These calculated values have been blurred a little, so none is exact.

We report the approximate r2SCAN+rVV10 with HSE06 band edges Schottky barrier Φ$_{p}$ for V$_{3}$B$_{4}$ (110) on top of BaNiF$_{6}$ (11$\bar{2}$0) (remark: this method failed a lab check: a barrier's change between two metals on one substrate) as 3.34 eV.
Next is R32 Ni3S2(10-11) on Fd-3m Si(110) (remark: this method failed a lab check: a barrier's change between two metals on one substrate), where approximate r2SCAN+rVV10 with HSE06 band edges puts the Schottky barrier Φ$_{p}$ at about 0.61 eV.
The approximate r2SCAN+rVV10 with HSE06 band edges value of the Schottky barrier Φ$_{p}$ for Cu (111) on top of Ca$_{3}$VN$_{3}$ (010) (remark: this method failed a lab check: a barrier's change between two metals on one substrate) is 0.6 eV.
In this work, the Schottky barrier Φ$_{p}$ for ML h-BN on a TiTe$_{2}$ electrode at the approximate r2SCAN+rVV10 with HSE06 band edges level is 1.95 eV.
For a system consisting of TiZr on amorphous HfO2 (remark: a learned potential made the glass; doubtful), the approximate r2SCAN with HSE06 band edges Schottky barrier Φ$_{p}$ is 4.02 eV.
[approximate r2SCAN with HSE06 band edges] The Schottky barrier Φ$_{p}$ for a Pt$_{2}$Si contact on InAlP$_{2}$ (110) (remark: this method failed a lab check: a barrier's change between two contacts on one III–V crystal; this method failed a lab check: a barrier's change between two nitrides or other such compounds on Si or Ge) is about 1.0 eV.
At the approximate r2SCAN+rVV10 with HSE06 band edges level, the Schottky barrier Φ$_{p}$ for NbSe$_{2}$ (0001) on top of CuInO$_{2}$ (01$\bar{1}$2) (remark: this method failed a lab check: a barrier's change between two metals on one substrate) is 1.0 eV.
For a TiZn$_{2}$ contact on ZnO (0001) (remark: this method failed its lab check), the Schottky barrier Φ$_{p}$ expected from approximate r2SCAN with HSE06 band edges is about 3.6 eV.
